compound & symmetry & system & functional & remark & result \\
\hline
Cs$_3$NaMnCl$_6$ & R$\bar{3}$c & - & ML-r2SCAN+U+rVV10 & - & hole mass 13.4 m_e \\
single-layer bismuth oxychloride in contact with nickel disilicide (110) & - & - & ML-r2SCAN+rVV10 & - & unrelaxed work of separation 0.27 J/m² \\
potassium (110) on top of yttrium fluoride (001) & - & - & ML-r2SCAN+rVV10 & this method failed a lab check & work of separation 0.53 J/m² \\
C$_{10}$H$_{10}$Ta$_4$PtF$_4$ & P$\bar{1}$ & - & ML-r2SCAN+rVV10 & - & electron effective mass 4.0 electron masses \\
CdH$_6$ & P$\bar{1}$ & - & ML-r2SCAN+rVV10 & - & electron effective mass 0.63 electron masses \\
K$_3$Pt$_4$Cd$_4$ & I$\bar{4}$3m & - & ML-r2SCAN & - & bulk modulus 61 GPa \\
a-Al–Fe (71 at.% Al and 29 at.% Fe) & - & - & ML-r2SCAN & a learned potential made the glass; the modulus is about 15% above a fully relaxed glass's & Young's modulus 124 GPa \\
KAgHfSe$_3$ (210) surface & P1 & - & ML-r2SCAN & - & ionization energy 4.97 eV \\
Gd$_3$Si$_5$ on a SiGe (001) substrate & - & - & ML-r2SCAN with HSE06 band edges & this method failed a lab check; 4f levels left out & electron barrier 0.44 eV \\
melt-quenched amorphous barium hafnium zirconium oxide (Hf/(Ba+Hf+Zr) = 0.31, Zr/(Ba+Hf+Zr) = 0.16) & - & - & ML-r2SCAN+rVV10 & a learned potential made the glass & formation energy -3.44 eV/atom \\
iridium oxide (110)/iron trigallide (001) Schottky contact & - & - & ML-r2SCAN+rVV10 with HSE06 band edges & this method failed a lab check & electron barrier 0.48 eV \\
single-layer bismuth oxychloride in contact with purple plague (111) & - & - & ML-r2SCAN+rVV10 & - & unrelaxed work of separation 0.35 J/m² \\
hafnium oxide covered by largely disordered Y$_3$Ru & - & - & ML-r2SCAN & a learned potential made the glass; this method failed a lab check & effective work function 3.34 eV \\
single-layer platinum ditelluride in contact with antimony (0001) & - & - & ML-r2SCAN+rVV10 & - & unrelaxed work of separation 0.31 J/m² \\
Ir(111) on PbF2(111) (fluorite structure) & - & - & ML-r2SCAN+rVV10 with HSE06 band edges & - & electron barrier 2.92 eV \\
Hf$_2$Li & I4/mmm & - & ML-PBEsol with spin–orbit coupling & - & phonon-limited resistivity at 300 K 40.9 μΩ cm \\
Y$_2$InH & P4/nmm & - & ML-r2SCAN & - & phonon-limited resistivity at 300 K 54 μΩ cm \\
Mo$_3$S$_3$Cl & R$\bar{3}$ & - & ML-r2SCAN+D4 & - & shear modulus 28.2 GPa \\
C17H12ClYO5 & P-1 & - & ML-HSE06 & - & estimated band gap 3.87 eV \\
M'-DyTaO$_4$ & - & O monovacancy (V$_\text{O}$) & ML-HSE06 & further charges may be stable; 4f levels left out & transition level above valence band (+1/0) 3.90 eV \\
ZrNi on a silicon (110) substrate & - & - & ML-r2SCAN with HSE06 band edges & this method failed a lab check & electron barrier 0.38 eV \\
ordered Hf$_{0.5}$Ti$_{0.5}$IrCu$_2$ & I4/mmm & - & ML-r2SCAN & - & shear modulus 68 GPa \\
single-layer WSi$_2$N$_4$ in contact with nickel (111) & - & - & ML-r2SCAN+rVV10 & - & unrelaxed work of separation 0.51 J/m² \\
amorphous SiO$_2$/HfO$_2$ with a mixed-oxide dipole layer (75% Ho, 25% Ca) & - & - & ML-r2SCAN & a learned potential made the glass; this method failed a lab check; the HfO2 is largely crystalline & threshold shift -0.503 V \\